Machine-learning estimates, not calculations

According to surrogate r²SCAN+rVV10, the cubic TiIr₃(110)/tetragonal SnO₂(110) interface (remark: this method failed a lab check: work of separation) has a separation work of 2.07 J/m^2. At the surrogate r²SCAN+rVV10 level, P2/c InNbO4(110) on R-3c TeO3(01-12) shows a separation work of 1.58 J/m^2. At the surrogate r²SCAN+rVV10 level, the hexagonal Ta₂AlC(0001)/cubic ScN(100) interface (remark: this method failed a lab check: work of separation) shows a separation work of 2.3 J/m^2. According to surrogate r²SCAN+rVV10, the trigonal PtSe₂(0001)/A15 W(111) interface has a separation work of 2.6 J/m^2.